Q: What does ML-r2SCAN with HSE06 band edges give for an ErPt2 contact to Si(111), with Pt segregated at the interface (remark: this method failed a lab check; 4f levels left out)?
A: The n-type Schottky barrier is 0.57 eV.

Q: What does ML-r2SCAN with HSE06 band edges give for Fe on SiGe(110) (remark: this method failed a lab check)?
A: The n-type Schottky barrier is 0.64 eV.

Task: estimate the ML-r2SCAN with HSE06 band edges result for a ScIr2 contact to c-BN(001) (remark: this method failed a lab check).
Answer: n-type Schottky barrier 3.77 eV

Task: estimate the ML-r2SCAN with HSE06 band edges result for a Co2Si contact to Si(110), with Ir segregated at the interface (remark: this method failed a lab check).
Answer: n-type Schottky barrier 0.63 eV

Task: estimate the ML-r2SCAN with HSE06 band edges result for Pt3Zn on GaP(001) (remark: this method failed a lab check).
Answer: n-type Schottky barrier 1.27 eV

Q: What does ML-r2SCAN with HSE06 band edges give for an Ir2Si contact to SiGe(110) (remark: this method failed a lab check)?
A: The n-type Schottky barrier is 0.81 eV.

Task: estimate the ML-r2SCAN with HSE06 band edges result for a Sc3Si5 contact to GaN(10-10) (remark: this method failed a lab check).
Answer: n-type Schottky barrier 0.64 eV

Q: What does ML-r2SCAN with HSE06 band edges give for CrPt3 on Si(111) (remark: this method failed a lab check)?
A: The n-type Schottky barrier is 0.68 eV.

Task: estimate the ML-r2SCAN with HSE06 band edges result for a Co contact to AlGaN2(000-1) (remark: this method failed a lab check).
Answer: n-type Schottky barrier 2.09 eV

Task: estimate the ML-r2SCAN with HSE06 band edges result for a HfGe contact to β-Ga2O3(100) (remark: this method failed a lab check).
Answer: n-type Schottky barrier 0.12 eV

Q: What does ML-r2SCAN with HSE06 band edges give for a TaNi2 contact to CdS(10-10) (remark: this method failed a lab check)?
A: The n-type Schottky barrier is 0.23 eV.

Q: What does ML-r2SCAN with HSE06 band edges give for LaIr5 on Ge(111) (remark: this method failed a lab check)?
A: The n-type Schottky barrier is 0.59 eV.

Task: estimate the ML-r2SCAN with HSE06 band edges result for an IrTe2 contact to AlN(10-10) (remark: this method failed a lab check).
Answer: n-type Schottky barrier 3.08 eV

Task: estimate the ML-r2SCAN with HSE06 band edges result for a Ta2Si contact to InGaAs2(001) (remark: this method failed a lab check).
Answer: n-type Schottky barrier -0.06 eV

Task: estimate the ML-r2SCAN with HSE06 band edges result for a WC contact to Si(001), with Se segregated at the interface (remark: this method failed a lab check).
Answer: n-type Schottky barrier 0.34 eV

Q: What does ML-r2SCAN with HSE06 band edges give for a HfNi2Si2 contact to CdSe(0001) (remark: this method failed a lab check)?
A: The n-type Schottky barrier is -0.40 eV.